Task: estimate the ML-r2SCAN+rVV10 and r2SCAN result for BaMg3Te4 (P63/mmc).
Answer: polaron binding energy for holes 37 meV

Task: estimate the ML-r2SCAN result for LaLuSc2Bi2O9 (P21/c).
Answer: polaron binding energy for holes 230 meV

Task: estimate the ML-r2SCAN result for Eu3CaLiO6 (R-3c).
Answer: polaron binding energy for holes 252 meV

Q: What does ML-r2SCAN+rVV10 and r2SCAN give for PbSb2Te4 (R-3m)?
A: The polaron binding energy for holes is 3.9 meV.

Task: estimate the ML-r2SCAN result for CuPuO3 (Imma).
Answer: polaron binding energy for holes 110 meV

Q: What does ML-r2SCAN+rVV10 and r2SCAN give for CaSrMgSbAs (Cmc21)?
A: The polaron binding energy for holes is 23.5 meV.

Task: estimate the ML-r2SCAN+rVV10 and r2SCAN result for TlBi2Cl7 (P-1).
Answer: polaron binding energy for holes 141 meV

Q: What does ML-r2SCAN give for K2BiAsO6 (Fddd)?
A: The polaron binding energy for holes is 338 meV.

Task: estimate the ML-r2SCAN result for Mg3Ga2Se6 (Cmcm).
Answer: polaron binding energy for holes 60 meV

Task: estimate the ML-r2SCAN result for RaYbF5 (C2/c).
Answer: polaron binding energy for holes 404 meV

Task: estimate the ML-r2SCAN result for RaAgScS3 (Cmcm).
Answer: polaron binding energy for holes 60 meV

Q: What does ML-r2SCAN give for La3Al3C2O5 (P63/mmc)?
A: The polaron binding energy for holes is 117 meV.

Q: What does ML-r2SCAN give for CuAg3Se2O4F7 (P21)?
A: The polaron binding energy for holes is 204 meV.

Task: estimate the ML-r2SCAN result for TiTePdS2O4 (Ibam).
Answer: polaron binding energy for holes 89 meV

Task: estimate the ML-r2SCAN result for Cs3PS4 (P-421c).
Answer: polaron binding energy for holes 123 meV

Task: estimate the ML-r2SCAN+rVV10 and r2SCAN result for Cs3MnF7 (P1).
Answer: polaron binding energy for holes 327 meV

Task: estimate the ML-r2SCAN result for HoNbO4 (C2/c).
Answer: polaron binding energy for holes 273 meV

Task: estimate the ML-r2SCAN+rVV10 and r2SCAN result for SO3 (Pc).
Answer: polaron binding energy for holes 415 meV

Task: estimate the ML-r2SCAN result for Li4CoFeS4 (P1).
Answer: polaron binding energy for holes 102 meV

Q: What does ML-r2SCAN give for Ba2GaNbO6 (C2/m)?
A: The polaron binding energy for holes is 281 meV.

Q: What does ML-r2SCAN give for LaNbO4 (P2/c)?
A: The polaron binding energy for holes is 244 meV.

Q: What does ML-r2SCAN give for CuBiO2 (P63/mmc)?
A: The polaron binding energy for holes is 127 meV.

Q: What does ML-r2SCAN give for Na3AsS4 (P-421c)?
A: The polaron binding energy for holes is 103 meV.

Task: estimate the ML-r2SCAN result for KAsP2O7 (P-1).
Answer: polaron binding energy for holes 413 meV

Task: estimate the ML-r2SCAN result for chlorapatite (Ca5(PO4)3Cl) (P63/m).
Answer: polaron binding energy for holes 355 meV

Q: What does ML-r2SCAN give for K3BN2 (R-3c)?
A: The polaron binding energy for holes is 304 meV.

Q: What does ML-r2SCAN give for LaIrS3 (Pnma)?
A: The polaron binding energy for holes is 22.3 meV.

Task: estimate the ML-r2SCAN+rVV10 and r2SCAN result for Mg3BeSe4 (P-43m).
Answer: polaron binding energy for holes 75 meV

Task: estimate the ML-r2SCAN result for Cs3MgInSn3 (P21/m).
Answer: polaron binding energy for holes 17.3 meV

Task: estimate the ML-r2SCAN result for RbIn3Mn2O8(OH)6 (R-3m).
Answer: polaron binding energy for holes 225 meV

Task: estimate the ML-r2SCAN+rVV10 and r2SCAN result for CrO3 (P21/m).
Answer: polaron binding energy for holes 163 meV

Q: What does ML-r2SCAN give for CsNd2LiS4 (Cmcm)?
A: The polaron binding energy for holes is 104 meV.